Machine-learning estimates, not calculations

Crystal & Space group & System & Functional & Remark & Result \\
\hline
4H-SiC & - & Ga atom occupying a C site next to a H interstitial & estimated HSE06 & shallow levels aren't counted & E_C − ε(+1/0) 2.59 eV \\
quartz (SiO2) & P3221 & complex of interstitial Li and a Li interstitial & ML-HSE06 & shallow levels aren't counted & ε(+2/0) measured down from the conduction band edge 2.81 eV \\